Calculated results with some random noise added

Substitutional Mg on the Hf site in the first coordination shell of the C-on-O substitution in polar orthorhombic HfO2 was studied in approximate HSE06, where its +4/+2 level relative to the VBM equals 1.95 eV. Within approximate HSE06, a single C atom replacing Al in the first coordination shell of one C atom in place of a host Al atom in sapphire (Al2O3) (remark: C_Al–C_Al(-4) may not be converged) is found to have a location of ε(-2/-4) above the valence band edge of 5.88 eV. Within approximate HSE06, Mg on Ga's site in β-Ga2O3 is found to have a 0/-1 charge-state transition energy above the VBM of 0.79 eV. Si on Ge's site next to Y on Ge's site in α-quartz GeO2 [P3121] was studied in approximate HSE06 (remark: Si_Ge–Y_Ge can rearrange into a lower defect; the host may rearrange around Si_Ge–Y_Ge(+1); the host may rearrange around Si_Ge–Y_Ge(+2)), where its position of the +2/+1 level above the VBM equals 1.32 eV. Within approximate HSE06, the nearest-neighbour pair of N at a site normally held by O and the Hf_Si substitutional defect in α-quartz SiO2 is found to have a thermodynamic +1/0 level above the valence band of 2.14 eV. Within approximate HSE06, N on O's site next to interstitial H in hafnon (HfSiO4) (remark: N_O–H_i(-2) is lower with its parts further apart) is found to have a (0/-2) level measured from the valence band maximum of 6.25 eV. Within approximate HSE06, the V_O-V_Sn complex in rutile SnO2 [P42/mnm] (remark: the host may rearrange around v_O–v_Sn(+1); v_O–v_Sn can rearrange into a lower defect) is found to have an energy of the +1/-1 transition above the valence band top of 1.32 eV. The Ca_La-V_La complex in rhombohedral LaAlO3 was studied in approximate HSE06 (remark: the host may rearrange around Ca_La–v_La(0); Ca_La–v_La(-4) may not be converged), where its transition level above valence band (0/-4) equals 1.4 eV. Within approximate HSE06, As substituting for Ga in zinc-blende GaAs [F-43m] is found to have a +2/+1 level relative to the VBM of 0.16 eV. The first-neighbour pair formed by Si substituting for Al and O substituting for N in 2H-AlN was studied in approximate HSE06, where its +2/0 charge-state transition energy above the VBM equals 3.73 eV. Y on Ca's site next to interstitial F in fluorite CaF2 was studied in approximate HSE06, where its transition level above valence band (+1/0) equals 1.37 eV. Interstitial F and S at a site normally held by C side by side in 4H-SiC was studied in approximate HSE06, where its transition level for 0/-1 relative to the VBM equals 3.33 eV. Within approximate HSE06, B in place of one Be atom paired with a V_Be vacancy in α-BeO is found to have a (+1/0) level measured from the valence band maximum of 1.16 eV. One F atom in an interstitial position next to one Sn atom in place of a host In atom in InGaZnO4 [P2/m] (an ordered alloy) was studied in approximate HSE06 (remark: Sn_In–F_i(+2) can rearrange into a lower defect; Sn_In–F_i(+1) is lower with its parts further apart; the host may rearrange around Sn_In–F_i(+1); Sn_In–F_i can rearrange into a lower defect), where its (+2/+1) level measured from the valence band maximum equals -0.48 eV. Within approximate HSE06, interstitial F next to S occupying one Si site in diamond cubic Si [Fd-3m] is found to have a (+1/0) level measured from the valence band maximum of 1.13 eV.